Output of a DFT surrogate for known or invented materials (not simulated directly):

- V3Sb on Si(111), with segregated Ga: ML-r2SCAN with HSE06 band edges (remark: this method failed a lab check) electron barrier 0.47 eV
- interface between ErBi and ZnS(110): ML-r2SCAN with HSE06 band edges (remark: this method failed a lab check; 4f levels left out) electron barrier 0.97 eV